compound; theory; VBO (MoTe₂ relative to SiO₂) [eV]
film of hexagonal molybdenum ditelluride (0001) on trigonal silica (011̄1); ML-r2SCAN+rVV10 with HSE06 band edges; 4.26